Calculated results with some random noise added

| crystal | space group | system | functional | remark | result |
|---|---|---|---|---|---|
| α-quartz SiO2 | P3221 | N on O's site next to Zr on Si's site | approximate HSE06 | - | binding energy for N$_\text{O}^{+1}$ + Zr$_\text{Si}^{0}$ ⇌ (N$_\text{O}$-Zr$_\text{Si}$)$^{+1}$ (isolated defects minus complex) 0.02 eV |
| 2H-molybdenum disulphide | - | nearest-neighbor Ta$_\text{Mo}$–Cl$_\text{S}$ pair | approximate HSE06 | - | binding energy for Cl$_\text{S}^{+1}$ + Ta$_\text{Mo}^{-1}$ ⇌ (Cl$_\text{S}$-Ta$_\text{Mo}$)$^{0}$ (isolated defects minus complex) 0.9 eV |
| germanium-I | - | nearest-neighbor H$_\text{i}$–V$_\text{Ge}$ pair | approximate HSE06 | - | binding energy for neutral pair from neutral constituents (isolated defects minus complex) 3.02 eV |
| 4H-silicon carbide | P6$_3$mc | nearest-neighbor F$_\text{i}$–Ga$_\text{Si}$ pair | approximate HSE06 | - | binding energy for Ga$_\text{Si}^{-1}$ + F$_\text{i}^{+1}$ ⇌ (Ga$_\text{Si}$-F$_\text{i}$)$^{0}$ (isolated defects minus complex) 0.2 eV |
| A-type lanthana | - | nearest-neighbor Zr$_\text{La}$–Si$_\text{La}$ pair | approximate HSE06 | the host may rearrange around Si_La–Zr_La(0) | binding energy for Si$_\text{La}^{-1}$ + Zr$_\text{La}^{+1}$ ⇌ (Si$_\text{La}$-Zr$_\text{La}$)$^{0}$ (isolated defects minus complex) 0.49 eV |
| wurtzite gallium(III) nitride | P6$_3$mc | nearest-neighbor Ca$_\text{Ga}$–As$_\text{N}$ pair | approximate HSE06 | As_N–Ca_Ga can rearrange into a lower defect | binding energy for neutral pair from neutral constituents (isolated defects minus complex) -0.2 eV |
| cubic yttria | - | nearest-neighbor H$_\text{i}$–Al$_\text{Y}$ pair | approximate HSE06 | - | binding energy for Al$_\text{Y}^{+1}$ + H$_\text{i}^{+1}$ ⇌ (Al$_\text{Y}$-H$_\text{i}$)$^{+2}$ (isolated defects minus complex) 0.17 eV |
| zinc-blende gallium(III) phosphide | F$\bar{4}$3m | nearest-neighbor S$_\text{P}$–N$_\text{P}$ pair | approximate HSE06 | the host may rearrange around N_P–S_P(-1) | binding energy for Fermi energy at the conduction band edge (isolated defects minus complex) 0.83 eV |
| cubic boron arsenide | F$\bar{4}$3m | nearest-neighbor V$_\text{As}$–C$_\text{As}$ pair | approximate HSE06 | C_As–v_As(0) can rearrange into a lower defect; v_As(+1) can rearrange into a lower defect | binding energy for Fermi energy at the valence band edge (isolated defects minus complex) 1.17 eV |
| monoclinic InGaZnO$_4$ (IGZO) | P2/m | nearest-neighbor Sn$_\text{In}$–Ga$_\text{Zn}$ pair, an ordered alloy | approximate HSE06 | - | binding energy for neutral pair from neutral constituents (isolated defects minus complex) -0.35 eV |
| rutile germania | P4$_2$/mnm | nearest-neighbor Sb$_\text{Ge}$–Al$_\text{Ge}$ pair | approximate HSE06 | - | binding energy for Fermi energy at the conduction band edge (isolated defects minus complex) 0.64 eV |
| monoclinic ZrO2 | P21/c | F on O's site next to Sr on Zr's site | approximate HSE06 | the host may rearrange around F_O–Sr_Zr(+2); the host may rearrange around Sr_Zr(0) | binding energy for F$_\text{O}^{+1}$ + Sr$_\text{Zr}^{0}$ + h⁺ ⇌ (F$_\text{O}$-Sr$_\text{Zr}$)$^{+2}$ (isolated defects minus complex) 1.09 eV |
| tetragonal HfSiO$_4$ (hafnium orthosilicate) | I4$_1$/amd | nearest-neighbor Si$_\text{Hf}$–Si$_\text{Hf}$ pair | approximate HSE06 | - | binding energy for neutral pair from neutral constituents (isolated defects minus complex) 1.21 eV |
| baddeleyite-type hafnia | - | nearest-neighbor S$_\text{O}$–Ba$_\text{Hf}$ pair | approximate HSE06 | the host may rearrange around Ba_Hf(0) | binding energy for neutral pair from neutral constituents (isolated defects minus complex) 3.48 eV |
| anatase (titania) | - | nearest-neighbor Nb$_\text{Ti}$–Al$_\text{Ti}$ pair | approximate HSE06 | - | binding energy for Al$_\text{Ti}^{-1}$ + Nb$_\text{Ti}^{+1}$ ⇌ (Al$_\text{Ti}$-Nb$_\text{Ti}$)$^{0}$ (isolated defects minus complex) -0.05 eV |
| zinc-blende gallium antimonide | - | nearest-neighbor Be$_\text{Ga}$–Be$_\text{Ga}$ pair | approximate HSE06 | - | binding energy for Be$_\text{Ga}^{-1}$ + Be$_\text{Ga}^{-1}$ ⇌ (Be$_\text{Ga}$-Be$_\text{Ga}$)$^{-2}$ (isolated defects minus complex) -0.18 eV |
| bixbyite In2O3 | Ia-3 | F on O's site next to Ge on In's site | approximate HSE06 | - | binding energy for neutral pair from neutral constituents (isolated defects minus complex) -0.47 eV |
| zincite (zinc(II) oxide) | - | nearest-neighbor Li$_\text{i}$–Mg$_\text{Zn}$ pair | approximate HSE06 | - | binding energy for neutral pair from neutral constituents (isolated defects minus complex) -0.22 eV |
| beta-Ga2O3 | C2/m | Cl on O's site next to Fe on Ga's site | approximate HSE06 | - | binding energy for Fermi level at the host's own trapped hole's level (isolated defects minus complex) -0.38 eV |
| wurtzite AlN | P63mc | Be on Al's site next to Be on Al's site | approximate HSE06 | - | binding energy for Fermi energy at mid-gap (isolated defects minus complex) -0.43 eV |
| alpha-Al2O3 | R-3c | Ca on Al's site next to Zn on Al's site | approximate HSE06 | - | binding energy for neutral pair from neutral constituents (isolated defects minus complex) 1.27 eV |
| diamond cubic silicon | - | nearest-neighbor N$_\text{Si}$–C$_\text{Si}$ pair | approximate HSE06 | - | binding energy for Fermi energy at the conduction band edge (isolated defects minus complex) 0.95 eV |
| alpha-SnO | P4/nmm | In on Sn's site next to a vacancy of O | approximate HSE06 | - | binding energy for In$_\text{Sn}^{-1}$ + V$_\text{O}^{0}$ ⇌ (In$_\text{Sn}$-V$_\text{O}$)$^{-1}$ (isolated defects minus complex) 0.34 eV |
| beta-silicon nitride | P6$_3$/m | nearest-neighbor V$_\text{N}$–Al$_\text{Si}$ pair | approximate HSE06 | - | binding energy for Al$_\text{Si}^{-1}$ + V$_\text{N}^{+1}$ ⇌ (Al$_\text{Si}$-V$_\text{N}$)$^{0}$ (isolated defects minus complex) 1.36 eV |